However they are worded, all statements below give machine-learned estimates of the named method's results, not calculations or measurements. Some random noise has been added.

Result for the Cr-H pair (Cr_{i}–H_{i}) in alpha-quartz SiO2, ML-HSE06 hybrid DFT level, binding energy E_b for neutral pair from neutral constituents (> 0 is attractive): about 1.7 eV.
Next is In on a host lattice site at the buried interface of NiAs2 (relaxed from COD 9012572)-covered Si (100) (remark: an idealized interface), where ML-r2SCAN meta-GGA puts the interface segregation energy (lowest-energy interface site minus semiconductor bulk site) at -0.9 eV.
The ML-HSE06 hybrid DFT pair binding energy for neutral pair from neutral constituents (positive means attraction) for the Cr-P pair (Cr_{i}–P_{Ge}) in zinc-blende SiGe (long-range-ordered alloy) is 0.4 eV.
Checked the ML-HSE06 hybrid DFT binding energy Eb (positive if bound) for neutral pair from neutral constituents for Na on Si's site next to interstitial Co in zinc-blende SiGe (F-43m, an ordered alloy) and got about 1.9 eV.
The entry for the Zn (0001)/V-terminated A15-structured V3Si (111) interface after the addition of Cl at an areal density of 5.3 nm^-2 (remark: not checked against measurements) records the ML-r2SCAN meta-GGA interfacial work of separation as 0.2 J/m^2.
